Values estimated by a neural network for materials that may not exist (not first-principles results).

crystal & symmetry & theory & VLT (10 nm film) [%] \\
\hline
CsBa$_3$Sr$_2$PtAu$_4$ & Pmm2, No. 25 & ML-r2SCAN meta-GGA & 57.9 \\
Sn$_3$Pt$_4$Ca & I4/mmm, No. 139 & ML-r2SCAN meta-GGA & 29.3 \\
Y$_2$Pd$_3$AuGe$_4$ & P-4m2, No. 115 & ML-r2SCAN meta-GGA & 36.3 \\
TiNbCGa & P6$_3$mc, No. 186 & ML-r2SCAN meta-GGA & 24.3 \\
Ba3ZnGa2 & Cmmm & ML-r2SCAN meta-GGA & 33.9 \\
MgTi$_4$In$_3$Si & Pmn2$_1$, No. 31 & ML-r2SCAN meta-GGA & 23.0 \\
Sb8Zn2Bi & C2/m & ML-r2SCAN meta-GGA & 15.4 \\
Lu$_2$GaB$_2$ & Cmmm, No. 65 & ML-r2SCAN meta-GGA & 32.0 \\
BaMgGeSi & I41/amd & ML-r2SCAN meta-GGA & 27.0 \\
Mn7Te3 & P21/m & ML-r2SCAN meta-GGA & 31.1 \\
Ba$_6$In$_2$Y & P-31m, No. 162 & ML-r2SCAN meta-GGA & 40.3 \\
Co$_5$Ta$_4$ & C2/m, No. 12 & ML-r2SCAN meta-GGA & 16.2 \\
YZrZn$_2$Si$_4$Ir$_2$ & Pnnm, No. 58 & ML-r2SCAN meta-GGA & 24.6 \\
Ca$_6$Ni$_3$Ag$_{14}$Pt & R-3, No. 148 & ML-r2SCAN meta-GGA & 34.6 \\
Ni$_5$Ag$_3$ & Cmmm, No. 65 & ML-r2SCAN meta-GGA & 28.4 \\
Ti$_8$PdNi$_3$ & P4/mmm, No. 123 & ML-r2SCAN meta-GGA & 18.6 \\